Q: What does ML-HSE06 with spin–orbit coupling give for an Al0.5Ga0.5As0.25Sb0.75/ZnxMg1−xSe (x = 0.5) heterostructure, (001) orientation, at the in-plane lattice constant of InP (remark: this method failed a lab check)?
A: The valence band offset ΔEv (positive if lower in Zn0.5Mg0.5Se) is 1.83 eV.

Task: estimate the ML-HSE06 with spin–orbit coupling result for a Si1−xSnx (x = 0.0625)/Ge heterostructure, (110) orientation, at the in-plane lattice constant of GaAs (remark: this method failed a lab check).
Answer: valence band offset ΔEv (positive if lower in Ge) -0.50 eV

Q: What does ML-HSE06 with spin–orbit coupling give for an InAs1−xSbx (x = 0.1875)/Al0.5625Ga0.4375As0.3125Sb0.6875 heterostructure, (001) orientation, at the in-plane lattice constant of AlAs0.1875Sb0.8125 (remark: this method failed a lab check)?
A: The valence band offset ΔEv (positive if lower in Al0.5625Ga0.4375As0.3125Sb0.6875) is -0.02 eV.

Q: What does ML-HSE06 with spin–orbit coupling give for a CdSe1−xTex (x = 0.5)/InxGa1−xSb (x = 0.5) heterostructure, (110) orientation, at the in-plane lattice constant of MgTe (remark: this method failed a lab check)?
A: The valence band offset ΔEv (positive if lower in In0.5Ga0.5Sb) is -1.00 eV.

Q: What does ML-HSE06 with spin–orbit coupling give for an AlP1−xSbx (x = 0.25)/GaAs1−xPx (x = 0.1875) heterostructure, (110) orientation, at the in-plane lattice constant of GaAs (remark: this method failed a lab check)?
A: The valence band offset ΔEv (positive if lower in GaAs0.8125P0.1875) is -0.29 eV.

Q: What does ML-HSE06 with spin–orbit coupling give for a HgxCd1−xS (x = 0.6875)/Hg0.5Zn0.5S0.9375Se0.0625 heterostructure, (110) orientation, at the in-plane lattice constant of GaAs (remark: this method failed a lab check)?
A: The valence band offset ΔEv (positive if lower in Hg0.5Zn0.5S0.9375Se0.0625) is 0.30 eV.

Task: estimate the ML-HSE06 with spin–orbit coupling result for an InP/Hg0.125Mg0.875S0.625Te0.375 heterostructure, (110) orientation, at the in-plane lattice constant of InP (remark: this method failed a lab check).
Answer: valence band offset ΔEv (positive if lower in Hg0.125Mg0.875S0.625Te0.375) 0.37 eV

Task: estimate the ML-HSE06 with spin–orbit coupling result for a Hg0.6875Cd0.0625Mg0.25S0.6875Te0.3125/InxAl1−xAs (x = 0.5625) heterostructure, (001) orientation, at the in-plane lattice constant of InP (remark: this method failed a lab check).
Answer: valence band offset ΔEv (positive if lower in In0.5625Al0.4375As) -0.09 eV